Predictions of a model fitted to DFT for possibly hypothetical materials:

| crystal | symmetry | functional | imaginary dielectric function ε_2(633 nm) |
|---|---|---|---|
| Sr4Ni5Bi4 | R3m | ML-r2SCAN | 11.7 |
| Fe2InSc | P4/mmm | ML-r2SCAN | 15.9 |
| CuTi3Zn4 | R-3m | ML-r2SCAN | 20.8 |
| LiZnFeCu3Ru4 | Cmmm | ML-r2SCAN | 33.1 |
| MgNi6Si5 | P4mm | ML-r2SCAN | 21.1 |
| Hf2InSi3 | Fm-3m | ML-r2SCAN | 21.4 |
| SrMg | Pnma | ML-r2SCAN | 6.6 |
| Sr3Cu2Ge4Pt2 | P-42m | ML-r2SCAN | 9.8 |
| CaLaCu2Ga4 | I4/mmm | ML-r2SCAN | 19.6 |
| Co2Rh12Ga7 | P-6 | ML-r2SCAN | 25.0 |
| Hf2TaZn | P4/mmm | ML-r2SCAN | 16.1 |
| NiAu2Zn | P4mm | ML-r2SCAN | 14.2 |
| SrTl4BiAs2 | P4/mmm | ML-r2SCAN | 20.8 |
| Fe2Ag | Cmcm | ML-r2SCAN | 15.1 |
| YMgPd2Ga4 | Amm2 | ML-r2SCAN | 19.2 |
| Zn3Ga3Au | Imm2 | ML-r2SCAN | 28.2 |
| HfRhAuGa | I-4m2 | ML-r2SCAN | 24.2 |
| Ca24LaY3Pt16 | P-6m2 | ML-r2SCAN | 11.8 |
| Fe2TiIn | P4/mmm | ML-r2SCAN | 20.3 |
| Ba3Pt4Ga7 | C2/m | ML-r2SCAN | 17.7 |
| Ti2NbCu2Zn2 | R-3m | ML-r2SCAN | 24.0 |
| Y2RhAu | P4/mmm | ML-r2SCAN | 7.7 |
| Ca3MgPt2 | P4/mmm | ML-r2SCAN | 10.5 |
| SrAu2Sn2 | P4/nmm | ML-r2SCAN | 13.0 |
| Ca2PdSi3 | Cm | ML-r2SCAN | 16.0 |
| LiTiAl2 | I4/mmm | ML-r2SCAN | 22.5 |
| Nd6AsAu6N2 | C2/c | ML-r2SCAN | 13.2 |
| Co2Ir2AuV | P4mm | ML-r2SCAN | 37.3 |
| Ca2Au3Zn4Ge | P-4m2 | ML-r2SCAN | 18.5 |
| ScNb | Pnma | ML-r2SCAN | 25.1 |
| NbZn3Co3B15 | Fm-3m | ML-r2SCAN | 17.1 |
| Ca3ZnGa2Au15 | C2/m | ML-r2SCAN | 13.6 |